crystal & symmetry & functional & interband ε$_2$ at 3 eV \\
\hline
Ba$_8$NSe$_3$S$_3$ & R-3m & ML-r2SCAN+rVV10 & 1.37 \\
Al$_2$Ag$_3$F$_3$ & R-3m & ML-DFT-r2SCAN & 3.44 \\
Zr$_{10}$InGa$_2$Pt & P-31m & ML-DFT-r2SCAN & 13.7 \\
Co$_3$NiIn$_3$Ga$_2$ & P-62m & ML-DFT-r2SCAN & 15.9 \\
Ca$_2$Ru$_2$Si$_3$ & C2/m & ML-DFT-r2SCAN & 11.0 \\
Ta$_2$Se$_3$ & P2$_1$/m & ML-DFT-r2SCAN & 9.7 \\
TiCo2Pt & Fm-3m & ML-DFT-r2SCAN & 25.7 \\
Ca$_4$Pd$_2$In$_3$ & P-3m1 & ML-DFT-r2SCAN & 6.69 \\